Machine-learning estimates, not calculations

Cu3Sn(001) [Pmmn] with a Nd(0001) [P63/mmc] overlayer by ML-r²SCAN+rVV10 → work of separation per unit area 2.34 J/m2
TaRu(110) [P4/mmm] with a PrHg(110) [Pm-3m] overlayer by ML-r²SCAN+rVV10 → work of separation per unit area 2.82 J/m2
Ba2ZnSb2(110) [Ibam] with a Cu2ZnGeSe4(101) [I-42m] overlayer by ML-r²SCAN+rVV10 → work of separation per unit area 1.01 J/m2
C(111) [Fd-3m] with a Co(0001) [P63/mmc] overlayer by ML-r²SCAN+rVV10 (remark: this method failed a lab check: work of separation) → work of separation per unit area 5.49 J/m2
Pnma SrRuO3(100) on P-3m1 Ta2C(01-11) by ML-r²SCAN+rVV10 → work of separation per unit area 3.68 J/m2
AlP(110) [F-43m] with a Cr3C2(001) [Pnma] overlayer by ML-r²SCAN+rVV10 (remark: this method failed a lab check: work of separation) → work of separation per unit area 2.84 J/m2
Na2PtO2(011) [Immm] with a V(100) [Im-3m] overlayer by ML-r²SCAN+rVV10 (remark: this method failed a lab check: work of separation) → work of separation per unit area 1.13 J/m2
ScAs(100) [Fm-3m] with a CrB4(101) [Pnnm] overlayer by ML-r²SCAN+rVV10 → work of separation per unit area 2.06 J/m2
LiAlSi(110) [F-43m] with a Cu6Sn5(100) [C2/c] overlayer by ML-r²SCAN+rVV10 (remark: this method failed a lab check: work of separation) → work of separation per unit area 1.42 J/m2
Ti8Se3(001) [C2/m] with a Rh2P(111) [Fm-3m] overlayer by ML-r²SCAN+rVV10 → work of separation per unit area 3.23 J/m2
LaPb3(110) [Pm-3m] with a Nb2Se3(10-1) [P21/m] overlayer by ML-r²SCAN+rVV10 → work of separation per unit area 1.03 J/m2
GaSb(100) [F-43m] with a TiRu(100) [Pm-3m] overlayer by ML-r²SCAN+rVV10 (remark: this method failed a lab check: work of separation) → work of separation per unit area 3.83 J/m2
P63/mmc Ru(10-11) on Immm CsS(010) by ML-r²SCAN+rVV10 (remark: this method failed a lab check: work of separation) → work of separation per unit area 1.57 J/m2
Ag(111)/β-NaFeO2-type MgSiN2(100) stack by ML-r²SCAN+rVV10 (remark: this method failed its lab check) → interface separation energy 1.29 J/m2
Nb2GaC(0001) [P63/mmc] with a NbGe2(0001) [P6222] overlayer by ML-r²SCAN+rVV10 → work of separation per unit area 4.63 J/m2
Pt3Sn(111)/scheelite-type SrMoO4(001) stack by ML-r²SCAN+rVV10 (remark: this method failed a lab check: a work of adhesion's change between two substrates) → interface separation energy 0.7 J/m2
InP(110) [F-43m] with a TiSi2(001) [Fddd] overlayer by ML-r²SCAN+rVV10 (remark: this method failed a lab check: work of separation) → work of separation per unit area 1.51 J/m2
Pd7Se2(10-1) [P21/c] with a Nb3Au(110) [Pm-3n] overlayer by ML-r²SCAN+rVV10 → work of separation per unit area 4.47 J/m2
BiGaO3(001) [Pcca] with a CaCO3(10-14) [R-3c] overlayer by ML-r²SCAN+rVV10 → work of separation per unit area 0.88 J/m2
Ga4GeO8(001) [C2/m] with a Cr(110) [Im-3m] overlayer by ML-r²SCAN+rVV10 (remark: this method failed a lab check: work of separation) → work of separation per unit area 3.39 J/m2
BaAgSb(10-10) [P63/mmc] with a Mo3Si(110) [Pm-3n] overlayer by ML-r²SCAN+rVV10 (remark: this method failed a lab check: work of separation) → work of separation per unit area 1.83 J/m2
Im-3m Nb(110) on Fm-3m SnTe(111) by ML-r²SCAN+rVV10 (remark: this method failed a lab check: work of separation) → work of separation per unit area 2.48 J/m2
CoAl(110) [Pm-3m] with a WC(10-10) [P-6m2] overlayer by ML-r²SCAN+rVV10 → work of separation per unit area 4.64 J/m2
Be(0001) on BeAl2O4(101) (olivine structure) by ML-r²SCAN+rVV10 (remark: this method failed a lab check: a work of adhesion's change between two substrates) → interface separation energy 1.16 J/m2